* Im-3m Nb(110) on Pmn21 Cu2MgSiSe4(110): ML-r²SCAN+rVV10 with HSE06 band edges (remark: this method failed a lab check) φ$_{Bn}$ 0.94 eV
* La$_3$Sn$_6$N$_8$ [P$\bar{3}$1m]: ML-r²SCAN, quasi-harmonic to first order direction-averaged linear expansion coefficient α$_L$(300 K) computed with the r2SCAN functional 8.4 10⁻⁶/K
* Co$_2$TaZn [P4/mmm]: ML-r²SCAN, from the Fermi surface ⟨ħω_p⟩ 3.51 eV
* Y$_3$Si$_2$Al$_7$(10$\bar{1}$1) [R$\bar{3}$m]: ML-DFT (r2SCAN) work function Φ 3.61 eV
* NbMn$_2$ [I4/mmm]: ML-r²SCAN+rVV10 incompressibility 107 GPa
* TlSmF4 [Pnma], interstitial F: ML-hybrid DFT (HSE06) (remark: further charges may be stable; 4f levels left out) (0/-) CTL above the VBM 1.14 eV
* Mg$_6$AgBi$_3$ [P6$_3$mc]: ML-r²SCAN+rVV10 incompressibility 42.6 GPa
* Ir2Al3 [I4/mmm], neutral Ir vacancy, Ir-rich: ML-DFT (r2SCAN) defect formation energy 1.67 eV